formula	symmetry	method	E_coh [eV atom⁻¹]
Lu6Nb2V2In3Si6Ir15	Cmm2, No. 35	ML-r2SCAN meta-GGA	6.5
Tc2H	P63/mmc	ML-r2SCAN+rVV10	5.2
Sn2Cu6SiP	R-3m	ML-r2SCAN meta-GGA	3.8
Cu6Th4S9	P21	ML-r2SCAN+rVV10	5.5
SiSnAu6	Pmn21, No. 31	ML-r2SCAN meta-GGA	3.5
Ga2In5Zr4	P2/m, No. 10	ML-r2SCAN meta-GGA	4.1
SmNaGeO4	Pnma, No. 62	ML-r2SCAN meta-GGA	5.6
Al6Mo7B28	P6/m, No. 175	ML-r2SCAN meta-GGA	6.0
SnMg30Se32	Amm2, No. 38	ML-r2SCAN+rVV10	3.7
Pd4Mo	I4/m, No. 87	ML-r2SCAN meta-GGA	4.5
BiTaTi6	Amm2, No. 38	ML-r2SCAN meta-GGA	4.8
Al2Sc5Hf4	P2/m, No. 10	ML-r2SCAN meta-GGA	5.0
AgNi3K2O9	Cm, No. 8	ML-r2SCAN meta-GGA	3.8
AlAuInCa	Cmc21, No. 36	ML-r2SCAN meta-GGA	3.5
Al3TaTi2	P-43m, No. 215	ML-r2SCAN meta-GGA	5.0
Ga6InSr12	Im-3, No. 204	ML-r2SCAN meta-GGA	2.5
Er2CuCaS5	I4/mcm, No. 140	ML-r2SCAN meta-GGA	5.1
SnCu2BaSe4	I222, No. 23	ML-r2SCAN meta-GGA	3.7
OsTe2	P2/m, No. 10	ML-r2SCAN+rVV10	4.6
Ca3Sm2Mg24Ga12	I4/mmm	ML-r2SCAN meta-GGA	2.4
Tl2GaAlS4	I-42m	ML-r2SCAN meta-GGA	3.6
Sc3Te	Cmcm, No. 63	ML-r2SCAN+rVV10	4.5
HfSc5Se8	Immm, No. 71	ML-r2SCAN meta-GGA	5.2
In3GdS6	P21/m, No. 11	ML-r2SCAN meta-GGA	4.0
C7H13NO2	P-1	ML-r2SCAN+rVV10	4.5
GaZn4Pt5	P4/mmm, No. 123	ML-r2SCAN meta-GGA	4.3
BiCdNa2KO	Cmcm, No. 63	ML-r2SCAN+rVV10	2.5
ThInGa3BaN6	P1, No. 1	ML-r2SCAN meta-GGA	4.7
Dy4Sb3Se	Cmmm	ML-r2SCAN meta-GGA	5.0
NaK3Br4O12	R32, No. 155	ML-r2SCAN meta-GGA	2.7
AlLa14Fe	P4/mmm, No. 123	ML-r2SCAN meta-GGA	4.0
Fr2KAl3F12	R-3m	ML-r2SCAN meta-GGA	5.0